| Compound | Space group | Case | Theory | Result |
|---|---|---|---|---|
| Rb2LiAlF6 | P21/c | (001) surface, from the bulk band edges | ML-DFT-r2SCAN | E_vac − E_VBM 7.03 eV |
| BaBeUN3 | P21/m | - | ML-DFT-r2SCAN | electron band mass 1.17 m_0 |